Ba₃Ga₃Sb₅P₂Se₂₀ (C2/m) was studied in ML-r²SCAN+rVV10, where its cohesion energy calculated with SO coupling equals 3.44 eV per atom.
Within ML-HSE06, a CaAs₂O₆(100) slab (P4₂/mnm) (from the bulk band edges) is found to have a CBM depth below vacuum of 6.15 eV.
Within ML-r2SCAN, Mg₃Tl₆Se₄O₈ (R3) is found to have a largest gap in the phonon spectrum of 62 cm⁻¹.
Within ML-r²SCAN shifted to the HSE06 gap, CaCoTaO₆ (C2/c) is found to have an estimated optical absorption onset relative to Eg of 0.041 eV.
AgMnInTe₃ (Cm) was studied in ML-r²SCAN+rVV10 and r²SCAN, where its vibrational frequency with the highest IR intensity equals 180 cm⁻¹.
V16SiC4 (C2/m) was studied in ML-r2SCAN, where its σ_abs/V for a small spherical nanoparticle in water at λ = 700–1350 nm equals 3.73 μm²/μm³.
The neutral point defect V_S in ordered In₀.₅Ga₀.₅Se₀.₅S₀.₅ (P3̄m1) was studied in ML-r2SCAN, where its net moment change per monovacancy (ΔM_vac) equals -0.001 Bohr magnetons.
BiMoAsO₆ (P3̄1c) was studied in ML-r2SCAN, where its electrical resistivity times electron mean free path (ρ·λ) for transport along the best axis equals 85 ×10⁻¹⁶ Ω m².